rhombohedral CdGa4P4Se (R3m, rhombohedral) by ML-r²SCAN+rVV10 and r²SCAN => polaron binding energy for holes 14.0 meV
orthorhombic La2ZrS5 (Pnma, orthorhombic) by ML-DFT (r2SCAN) => polaron binding energy for holes 42 meV
LaBO2Te (Cmc21) by ML-DFT (r2SCAN) => polaron binding energy for holes 85 meV
tetragonal NaLi2TaO4 (I-42m, tetragonal) by ML-DFT (r2SCAN) => polaron binding energy for holes 397 meV
monoclinic In7RhN8 (Cm, monoclinic) by ML-DFT (r2SCAN) => polaron binding energy for holes 46 meV
As2O5 (P21) by ML-DFT (r2SCAN) => polaron binding energy for holes 422 meV
orthorhombic AgAlTeS (Pnnm, orthorhombic) by ML-DFT (r2SCAN) => polaron binding energy for holes 26.2 meV
trigonal AlSiN (P3m1, trigonal) by ML-DFT (r2SCAN) => polaron binding energy for holes 35 meV
rhombohedral InLa(BO3)2 (R-3, rhombohedral) by ML-DFT (r2SCAN) => polaron binding energy for holes 287 meV
GaSnTaO6 (P-31c) by ML-DFT (r2SCAN) => polaron binding energy for holes 330 meV
TbAgTe2 (P-421m) by ML-r²SCAN+rVV10 and r²SCAN => polaron binding energy for holes 14.6 meV
rhombohedral CdIn4P4S (R3m, rhombohedral) by ML-r²SCAN+rVV10 and r²SCAN => polaron binding energy for holes 17.7 meV
orthorhombic SrCa2WO6 (Cmc21, orthorhombic) by ML-DFT (r2SCAN) => polaron binding energy for holes 377 meV
trigonal Rb3YMg3Sc2S9 (P-3m1, trigonal) by ML-DFT (r2SCAN) => polaron binding energy for holes 105 meV
In2GaAg3Sb2S9 (P2) by ML-r²SCAN+rVV10 and r²SCAN => polaron binding energy for holes 38 meV
orthorhombic BaEuLiS3 (Cmcm, orthorhombic) by ML-DFT (r2SCAN) => polaron binding energy for holes 75 meV